Machine-learning estimates for real and hypothetical materials:

formula, space group, case, method, remark, result
ZrNi₂Ga/SiGe(001) interface, -, -, ML-DFT (r2SCAN), -, areal energy density of the interface 0.25 J/m²
orthorhombic Cr₃Hf₂Ni₆Pt₄Si₁₁, "Pmc2₁, No. 26", -, ML-DFT (r2SCAN), without LO-TO splitting, highest phonon wavenumber at q = 0 (without LO–TO splitting) 475 cm⁻¹
In0.125Ga0.875As0.25Sb0.75/AlP0.6875Sb0.3125 on InP(001), -, -, ML-HSE06 + SOC, this method failed a lab check, barrier height for electrons going from In₀.₁₂₅Ga₀.₈₇₅As₀.₂₅Sb₀.₇₅ to AlP₀.₆₈₇₅Sb₀.₃₁₂₅ -0.14 eV
BaGa, Cmcm, "Ba and Ga on each other's sites, charge: 0", ML-DFT (r2SCAN), -, energy cost of swapping two nearby atoms 2.74 eV